Estimates, from a fitted model

Columns: ML-estimated lattice contribution to the thermal conductivity [W/(m K)]; ML-estimated energy of formation [eV/atom]; ML-estimated melting temperature T_m [K]; ML-estimated bulk modulus [GPa]
Ho3P4Pt4: 3.46, -1.23, 1900, 164
NiAs3 [Im-3, #204]: 6.3, -0.20, 1000, 109
La2SiAg: 1.90, -0.56, 1300, 55
NaEuAs: 1.52, -1.07, 1400, 36.8
CaAg2P2: 1.66, -0.54, 1300, 72
Mn0.86Rh0.97Ir0.03Sb: 3.95, -0.42, 1400, 112
NaAlGd4S8: 1.35, -2.08, 1600, 68
Na2ZnF4: 1.93, -2.88, 1000, 52